Machine-learning estimates, not calculations

formula & symmetry & system & method & remark & result \\
\hline
HfO2 & Pca21 & Mg on Hf's site next to O on Hf's site & ML-estimated hybrid DFT (HSE06) & shallow levels aren't counted & (+/0) defect level below the bottom of the conduction band 4.83 eV \\
BN & F-43m & Ca on B's site next to Mg on B's site & ML-hybrid DFT (HSE06) & shallow levels aren't counted & (0/-) defect level below the bottom of the conduction band 4.46 eV \\